Estimated by a model fitted to DFT

Within ML-predicted HSE06, the nearest-neighbour configuration of F at an interstitial site and N on the O sublattice in rutile SnO2 is found to have a binding energy (positive if they attract) (N_O(+4) + F_i(+1) → N_O–F_i(+5)) of 1.71 eV.

Within ML-estimated HSE06, Sr on Ga's site next to interstitial Ga in wurtzite GaN (remark: shallow levels aren't counted) is found to have a +2/0 ionization level above the VBM of 2.92 eV.

Within estimated HSE06, substitutional Ti on the In site next to Mo occupying one In site in bixbyite In2O3 (remark: shallow levels aren't counted) is found to have a transition level above valence band (+4/+3) of 1.4 eV.

Vacancy-mediated O diffusion in NiSi2 in Fm-3m (fluorite-type, on Si's site, paired with a vacancy of Si) was studied in ML-r2SCAN, where its activation energy for migration equals 1.7 eV.

Within ML-estimated HSE06, the nearest-neighbour configuration of substitutional Nb on the Zr site and interstitial Cl in monoclinic ZrO2 in P21/c (remark: shallow levels aren't counted) is found to have a transition level above valence band (+1/0) of 3.25 eV.

I_i in charge state +1 in diamond was studied in ML-predicted r2SCAN, where its long-range migration barrier equals 5.91 eV.

Within ML-estimated HSE06, Mg occupying one In site as a nearest neighbour of an interstitial N atom in zinc-blende InP is found to have a charge-neutral pair binding energy of 1.41 eV.

Substitutional Ge paired with the vanadium interstitial in Si-I was studied in ML-hybrid DFT (HSE06), where its pair binding energy (isolated defects minus complex) for (Ge_Si–vanadium_i) (q = +2) formed from Ge_Si (q = 0) + vanadium_i (q = +2) equals 0.01 eV.

Br on Te moving with a neighbouring V_Te carrying total charge +1 in zinc-blende CdTe was studied in surrogate r2SCAN, where its migration barrier equals 1.59 eV.

Re on Hf's site next to S on O's site in monoclinic HfO2 in P21/c was studied in surrogate HSE06, where its charge-conserving binding energy for Re_Hf(-2) + S_O(0) → Re_Hf–S_O(-2) equals 1.28 eV.

Within ML-estimated HSE06, one Si atom in place of a host N atom immediately neighbouring a single Li interstitial in wurtzite AlN is found to have a binding energy (positive if they attract) (Si_N(+3) + Li_i(+1) → Si_N–Li_i(+4)) of -0.63 eV.

Within ML-estimated HSE06, the 1NN complex of Ti occupying one Ga site with substitutional O on the Ga site in monoclinic Ga2O3 (remark: shallow levels aren't counted) is found to have a ε(+1/0) − E_V of 2.41 eV.